Surrogate-model predictions for possibly hypothetical materials (not first-principles results).

Q: What does ML-r2SCAN+rVV10 give for a-(Te0.85Ti0.15)O2 (remark: a learned potential made the glass)?
A: The mean bond length is 1.95 Å.

Q: What does ML-r2SCAN+rVV10 give for amorphous Si50Hf33S17 oxide (remark: a learned potential made the glass)?
A: The mean bond length is 1.80 Å.

Q: What does ML-r2SCAN+rVV10 give for a-Hf-Si-Ba-W-O (cation ratio Hf:Si:Ba:W = 38:30:18:14) (remark: a learned potential made the glass)?
A: The mean bond length is 2.14 Å.

Task: estimate the ML-r2SCAN+rVV10 result for a-In-Sn-Zr-O (cation ratio In:Sn:Zr = 60:25:15) (remark: a learned potential made the glass).
Answer: mean bond length 2.13 Å

Q: What does ML-r2SCAN+rVV10 give for amorphous Cu60Al40 oxide (remark: a learned potential made the glass)?
A: The mean bond length is 1.96 Å.

Task: estimate the ML-r2SCAN+rVV10 result for a-Al-Hf-Nb-O (cation ratio Al:Hf:Nb = 39:32:29) (remark: a learned potential made the glass).
Answer: mean bond length 1.97 Å

Q: What does ML-r2SCAN give for zirconium-hafnium-tantalum metallic glass (56 at.% Zr, 22 at.% Hf and 22 at.% Ta) (remark: a learned potential made the glass)?
A: The mean bond length is 3.14 Å.

Task: estimate the ML-r2SCAN+rVV10 result for amorphous Si49Ti28Zr23 oxynitride with 9% N (remark: a learned potential made the glass).
Answer: mean bond length 1.86 Å

Task: estimate the ML-r2SCAN+rVV10 result for amorphous arsenic-antimony-tellurium (17 at.% As, 23 at.% Sb and 60 at.% Te) (remark: a learned potential made the glass).
Answer: mean bond length 2.81 Å

Q: What does ML-r2SCAN+rVV10 give for a-Sn-Al-In-O (cation ratio Sn:Al:In = 66:26:8) (remark: a learned potential made the glass)?
A: The mean bond length is 2.02 Å.

Task: estimate the ML-r2SCAN+rVV10 result for amorphous germanium-antimony-tellurium-sulfur (35 at.% Ge, 34 at.% Sb, 19 at.% Te and 12 at.% S) (remark: a learned potential made the glass).
Answer: mean bond length 2.66 Å

Task: estimate the ML-r2SCAN+rVV10 result for a-Ca39Zr8.6O45.1N7.3 (remark: a learned potential made the glass).
Answer: mean bond length 2.37 Å

Q: What does ML-r2SCAN+rVV10 give for a-Si34.3Al6.5O20.7N38.5 (remark: a learned potential made the glass)?
A: The mean bond length is 1.73 Å.

Q: What does ML-r2SCAN+rVV10 give for amorphous Hf98La2 oxide (remark: a learned potential made the glass)?
A: The mean bond length is 2.12 Å.

Q: What does ML-r2SCAN+rVV10 give for amorphous indium-lanthanum-selenium (35 at.% In, 11 at.% La and 54 at.% Se) (remark: a learned potential made the glass)?
A: The mean bond length is 2.70 Å.

Q: What does ML-r2SCAN+rVV10 give for amorphous Mo61P19Sc13K7 oxide (remark: a learned potential made the glass)?
A: The mean bond length is 1.98 Å.

Q: What does ML-r2SCAN+rVV10 give for a-Ti33.7Sr6.4O32.4N27.6 (remark: a learned potential made the glass)?
A: The mean bond length is 2.13 Å.

Task: estimate the ML-r2SCAN result for amorphous P52Sc31Si17 (remark: a learned potential made the glass).
Answer: mean bond length 2.58 Å

Q: What does ML-r2SCAN+rVV10 give for a-Ti36.2Hf3.1O24.9N35.8 (remark: a learned potential made the glass)?
A: The mean bond length is 2.04 Å.

Q: What does ML-r2SCAN+rVV10 give for a-Si32.4Mg10.2O22.4N35 (remark: a learned potential made the glass)?
A: The mean bond length is 1.82 Å.

Task: estimate the ML-r2SCAN+rVV10 result for amorphous germanium-silicon-antimony-sulfur (61 at.% Ge, 11 at.% Si, 9 at.% Sb and 19 at.% S) (remark: a learned potential made the glass).
Answer: mean bond length 2.45 Å

Q: What does ML-r2SCAN give for iron-tantalum-silicon metallic glass (64 at.% Fe, 21 at.% Ta and 15 at.% Si) (remark: a learned potential made the glass)?
A: The mean bond length is 2.66 Å.

Q: What does ML-r2SCAN+rVV10 give for amorphous Al69Si25Ta6 oxide (remark: a learned potential made the glass)?
A: The mean bond length is 1.78 Å.

Task: estimate the ML-r2SCAN+rVV10 result for amorphous germanium-tellurium-selenium (21 at.% Ge, 42 at.% Te and 37 at.% Se) (remark: a learned potential made the glass).
Answer: mean bond length 2.54 Å

Q: What does ML-r2SCAN+rVV10 give for amorphous germanium-antimony-selenium (37 at.% Ge, 32 at.% Sb and 31 at.% Se) (remark: a learned potential made the glass)?
A: The mean bond length is 2.61 Å.

Task: estimate the ML-r2SCAN+rVV10 result for amorphous Nb-doped ZrO2 (2 cation % Nb) (remark: a learned potential made the glass).
Answer: mean bond length 2.13 Å

Q: What does ML-r2SCAN+rVV10 give for amorphous Sn72P28 oxide (remark: a learned potential made the glass)?
A: The mean bond length is 1.95 Å.

Q: What does ML-r2SCAN+rVV10 give for a-Al19.8Ti11.1Sc10.3O41.1N17.6 (remark: a learned potential made the glass)?
A: The mean bond length is 1.97 Å.

Q: What does ML-r2SCAN+rVV10 give for amorphous Ti64Si21Nb15 oxide (remark: a learned potential made the glass)?
A: The mean bond length is 1.87 Å.

Q: What does ML-r2SCAN+rVV10 give for a-In-Ba-Ga-O (cation ratio In:Ba:Ga = 55:29:16) (remark: a learned potential made the glass)?
A: The mean bond length is 2.32 Å.

Q: What does ML-r2SCAN+rVV10 give for a-B31.4Ca14.1O41.5N13.1 (remark: a learned potential made the glass)?
A: The mean bond length is 1.90 Å.

Q: What does ML-r2SCAN+rVV10 give for a-Zn-W-Ge-In-O (cation ratio Zn:W:Ge:In = 61:23:11:5) (remark: a learned potential made the glass)?
A: The mean bond length is 1.94 Å.